Machine-learning estimates for real and hypothetical materials:

When Zr dissolved in Al at 400 K is calculated with ML-r²SCAN, the free energy of segregation to grain boundaries is -0.47 eV.
We ran ML-r²SCAN on Zn dissolved in Ag at 500 K and found that its free energy of segregation to grain boundaries is -0.14 eV.
We ran ML-r²SCAN on S dissolved in Pt at 650 K and found that its free energy of segregation to grain boundaries is -1.19 eV.
We ran ML-r²SCAN on Tc in Cu at 550 K and found that its free energy of segregation to grain boundaries is -0.30 eV.